Estimated by a model fitted to DFT

crystal; space group; system; theory; result
monoclinic ZrO2; -; arsenic on the zirconium site paired with phosphorus substituting for oxygen; surrogate HSE06; binding energy (positive if they attract) (Fermi level at mid-gap) 2 eV
zinc-blende BAs; -; single As atom replacing B as a nearest neighbour of Cl on the As sublattice; surrogate HSE06; E_B (neutral) 1.68 eV
polar orthorhombic HfO2; -; F substituting for O immediately neighbouring La on the Hf sublattice; ML-predicted HSE06; complex binding energy, F_O(+1) + La_Hf(+1) → F_O–La_Hf(+2) 0.09 eV
zinc-blende ZnSe; -; Ta_Zn-F_i pair; estimated HSE06; fixed-charge binding energy (q = 0) 0.67 eV
cubic BN; -; single Zr atom replacing B as a nearest neighbour of interstitial Cl; surrogate HSE06; energy gain upon Zr_B(0) + Cl_i(-1) → Zr_B–Cl_i(-1) 1.77 eV
rutile TiO2; -; one S atom in place of a host O atom next to a single Fe atom replacing Ti; estimated HSE06; fixed-charge binding energy (q = +1) 0.47 eV
wurtzite GaN; -; Cd on the Ga sublattice directly beside the Mo_Ga substitutional defect; ML-HSE06; energy gain upon Cd_Ga(-1) + Mo_Ga(+3) → Cd_Ga–Mo_Ga(+2) 1.43 eV
wurtzite AlN; -; Zn atom occupying an Al site next to a Li interstitial; ML-HSE06; stabilization energy of the pair in Zn_Al(0) + Li_i(+1) → Zn_Al–Li_i(+1) 0.3 eV
monoclinic Ga2O3; -; first-neighbour pair formed by a single Mg atom replacing Ga and a single P atom replacing Ga; surrogate HSE06; Fermi-level-dependent binding energy at mid-gap 0.99 eV
SiGe, ordered as zinc blende (the real alloy is random); -; Al on Ge's site next to Pt on Si's site; ML-predicted HSE06; binding energy of the -2 complex 0.01 eV
HfZrO4; Pc; Sc on Hf's site next to Ta on Zr's site, an ordered alloy; ML-HSE06; binding energy with pair and constituents neutral 4.24 eV
3C-SiC; -; nearest-neighbour pair of Te occupying one C site and a single H interstitial; ML-HSE06; equilibrium binding energy at the conduction band's bottom 1.46 eV
InGaZnO4; P2/m; Zr-on-In substitution immediately neighbouring As on the In sublattice, an ordered alloy; ML-HSE06; neutral complex dissociation energy 0.23 eV
zircon, ZrSiO4; -; complex of a single As atom replacing Si and a single Y atom replacing Zr at nearest-neighbour separation; ML-estimated HSE06; fixed-charge binding energy for As_Si(-1) + Y_Zr(-1) → As_Si–Y_Zr(-2) -0.15 eV
silicon; -; Ge replacing a Si atom beside Be on the Si site; ML-HSE06; binding energy (positive if they attract) (Fermi level at the valence band's top) -0.01 eV
zincite (ZnO); -; extra, interstitial chromium atom paired with an extra, interstitial lithium atom; estimated HSE06; pair binding energy (Cr_i(+2) + Li_i(+1) → Cr_i–Li_i(+3)) -0.76 eV
zinc-blende InP; F-43m; Si on In's site next to Sr on In's site; surrogate HSE06; binding energy (positive if they attract) (between neutral defects) 1.86 eV
orthorhombic Si2N2O; -; substitutional O on the N site and Si on the O sublattice on neighbouring sites; estimated HSE06; binding energy (positive if they attract) (Fermi level at the conduction band's bottom) -0.56 eV
fluorite CeO2; -; nearest-neighbor pair of N at an O site and Be substituting for Ce; surrogate HSE06; binding energy in the neutral charge state 2.61 eV
bulk 2H-MoS2; -; nearest-neighbor pair of a Cl_i interstitial and C on the S site; surrogate HSE06; binding energy (positive if they attract) (C_S(-1) + Cl_i(+1) → C_S–Cl_i(0)) 1.76 eV
zinc-blende GaAs; -; Mo on Ga's site next to Zn on Ga's site; ML-HSE06; binding energy associated with Mo_Ga(+1) + Zn_Ga(-1) → Mo_Ga–Zn_Ga(0) 0.34 eV
corundum (Al2O3); -; Cl_O-P_Al pair; ML-HSE06; complex binding energy with E_F at the conduction band's bottom 2.82 eV
2H-WSe2; -; nearest-neighbour configuration of a single Cl atom replacing Se and a single C interstitial; ML-predicted HSE06; association energy for Cl_Se(0) + C_i(0) → Cl_Se–C_i(0) 1.04 eV
rock-salt MgO; -; first-neighbour pair formed by Fe occupying one Mg site and Ca on the Mg sublattice; estimated HSE06; binding energy (positive if they attract) (Ca_Mg(0) + Fe_Mg(+2) → Ca_Mg–Fe_Mg(+2)) 0.08 eV
beta-Si3N4; P63/m; C_Si substitution paired with Zr at a Si site; estimated HSE06; fixed-charge binding energy (q = +1) 1.03 eV
alpha-quartz SiO2; P3221; K_i interstitial beside a silicon vacancy; estimated HSE06; binding energy of the complex formed via v_Si(-2) + K_i(+1) → v_Si–K_i(-1) 4.57 eV
hexagonal La2O3; P-3m1; Lu_La substitutional defect adjacent to substitutional Sn on the La site; ML-predicted HSE06; charge-conserving binding energy for Lu_La(0) + Sn_La(-3) → Lu_La–Sn_La(-3) 0.14 eV
zinc-blende GaSb; -; N_Sb-F_i complex; ML-estimated HSE06; defect-pair binding energy for N_Sb(0) + F_i(+1) → N_Sb–F_i(+1) 0.55 eV
bixbyite In2O3; -; Be_In-O_i complex; ML-HSE06; fixed-charge binding energy (q = -1) 0.8 eV
rutile SnO2; P42/mnm; Mo on Sn's site next to Sb on Sn's site; estimated HSE06; complex binding energy, Mo_Sn(+2) + Sb_Sn(+1) → Mo_Sn–Sb_Sn(+3) -0.67 eV
cubic Sc2O3; Ia-3; Cu_Sc-Fe_i complex; ML-estimated HSE06; complex binding energy for total charge -1 1.5 eV
sphalerite-type CdTe; -; Ag-on-Cd substitution next to Zn occupying one Cd site; ML-HSE06; energy released by the reaction Ag_Cd(0) + Zn_Cd(0) → Ag_Cd–Zn_Cd(0) 0.06 eV